{"compound": "CuScS2", "space_group": "No. 156", "system": "F substituting for S", "method": "ML-r2SCAN with HSE06 band edges", "remark": "further charges may be stable", "charge-state transition level (0/-1) referenced to the VBM [eV]": 1.90}
{"compound": "interface between Rh(001) and SiC(110) (zinc blende type)", "method": "ML-r2SCAN+rVV10 with HSE06 band edges", "electron barrier height [eV]": 0.93}
{"compound": "CaAsO2Br", "space_group": "P21/m", "system": "at 300 K", "method": "ML-r2SCAN", "kL (no isotope scattering) [W m-1 K-1]": 2.46}
{"compound": "Zn2PdIr4Ge3", "space_group": "No. 115", "method": "ML-r2SCAN", "bulk modulus [GPa]": 197}